Learned estimates of DFT results for materials that may not exist:

an ML model of a dielectric-dependent hybrid with spin–orbit coupling run on β-(Al₀.₇₅In₀.₂₅)₂O₃/β-Al₁.₂₅In₀.₂₅Ga₀.₅O₃, (010) orientation, at the in-plane lattice constant of β-Al₀.₂₅Ga₁.₇₅O₃ (remark: this method failed a lab check) finished: electron barrier from β-Al₁.₅In₀.₅O₃ into β-Al₁.₂₅In₀.₂₅Ga₀.₅O₃ = -0.05 eV
an ML model of a dielectric-dependent hybrid with spin–orbit coupling run on Sr₀.₅Pb₀.₅SnO₃/Sr₀.₅Ca₀.₅TiO₃, (001) orientation, at the in-plane lattice constant of Ba₀.₅Pb₀.₅TiO₃ (remark: this method failed a lab check) finished: electron barrier from Sr₀.₅Pb₀.₅SnO₃ into Sr₀.₅Ca₀.₅TiO₃ = -0.22 eV